ML-r2SCAN+rVV10 gives Y5Ge4Sb14 (C2/m) an electronic DOS g(E_F) of 0.26 per eV per atom.
ML-r2SCAN+rVV10 with HSE06 band edges gives P4/nmm NdOCl(001) on P42/mnm TiO2(101) (remark: 4f levels left out) a conduction-band offset (NdOCl minus TiO2) of 2.0 eV.
ML-r2SCAN+rVV10 gives Ag30PdRh (Aea2) a cell volume per atom of 17 Å3/atom.
ML-DFT-r2SCAN predicts that RbTa5O13 (Pbcm) has a valence-band separation E_v1 − E_v2 of 0.00 eV.